Estimates for ideal, clean interfaces

Sc₅Si₃(101̄0) on top of magnesium aluminate (110)
functional: surrogate r²SCAN+rVV10
remark: this method failed a lab check: work of separation
work of separation (WoS): 2.5 J m⁻²